Estimated by a model fitted to DFT

Ta(i)^0 in Sc2O3 [Ia-3] (bixbyite) was studied in ML-r2SCAN, where its migration energy equals 2.06 eV.
Within ML-estimated HSE06, Cu occupying one Ga site with S on the O sublattice as its nearest neighbour in beta-Ga2O3 [C2/m] (remark: shallow levels aren't counted) is found to have a transition level above valence band (+4/+2) of 1.58 eV.
Within ML-r2SCAN, the -1 state of vacancy-mediated As_N (V_N partner) in Si2N2O (orthorhombic) is found to have a hopping barrier for long-range diffusion of 4.42 eV.
The first-neighbour pair formed by one Lu atom in place of a host Hf atom and the Hf monovacancy in monoclinic HfO2 was studied in ML-HSE06, where its charge-conserving binding energy for Lu_Hf(-1) + v_Hf(0) → Lu_Hf–v_Hf(-1) equals 0.25 eV.
Within estimated HSE06, Be on the In site paired with Ca at an In site in bixbyite In2O3 is found to have a binding energy of the neutral pair of 1.34 eV.
The H interstitial immediately neighbouring interstitial Li in zinc-blende GaAs was studied in estimated HSE06, where its pair binding energy at total charge +2 equals -0.23 eV.
Cu migration by the interstitial mechanism in ZrO2 [P42/nmc] (tetragonal, charge 0) was studied in surrogate r2SCAN, where its activation energy for migration equals 0.85 eV.
Within ML-HSE06, the -4 state of vacancy-assisted Fe on Sn sites (with V_Sn) in SnO2 [P42/mnm] (rutile) is found to have a migration energy of 2.5 eV.
Within ML-HSE06, P migration by the interstitial mechanism in La2O3 [P-3m1] (hexagonal, charge +3) is found to have a diffusion barrier of 1.89 eV.
Vacancy-mediated Br_F (V_F partner) in the -1 charge state in fluorite CaF2 was studied in estimated HSE06, where its activation energy for migration equals 3.48 eV.
The Ag_Si-Br_Si pair in silicon was studied in ML-predicted HSE06, where its pair binding energy at total charge -1 equals 2.3 eV.
Within ML-estimated HSE06, manganese substituting for hafnium next to phosphorus at a zirconium site in HfZrO4 [Pc] (an ordered alloy) (remark: shallow levels aren't counted) is found to have a position of the +4/+2 level above the VBM of 0.52 eV.
A complex of aluminum at a silicon site and copper in place of one silicon atom in α-quartz SiO2 was studied in estimated HSE06 (remark: shallow levels aren't counted), where its location of ε(-3/-4) above the valence band edge equals 5.84 eV.
A complex of substitutional Ca on the Al sublattice and an O atom occupying an Al site in α-Al2O3 [R-3c] was studied in estimated HSE06 (remark: shallow levels aren't counted), where its E(-2/-3) − E_VBM equals 5.35 eV.
Within ML-predicted HSE06, substitutional nitrogen on the oxygen sublattice paired with silicon in place of one lanthanum atom in rhombohedral LaAlO3 is found to have a fixed-charge binding energy (q = -2) of 0.5 eV.
Be on Al's site next to Cd on Al's site in wurtzite AlN [P63mc] was studied in ML-estimated HSE06, where its pair binding energy for a Fermi level at mid-gap equals -0.45 eV.